formula	space group	theory	estimated band gap in the presence of spin-orbit coupling [eV]
Sr3Ca2Zn8Sb10Pd12	P4/mbm	ML-r2SCAN	0.00
silver germanide (Ag2Ge)	C2/m	ML-r2SCAN	0.00